orthorhombic Na5Zn2Ni3In5O15 (Cmcm, #63); ML-r²SCAN; shear modulus G 64 GPa
hexagonal ordered HfAl1.5In0.5Rh3 (P-6m2, #187); ML-r²SCAN+rVV10; shear modulus G 72 GPa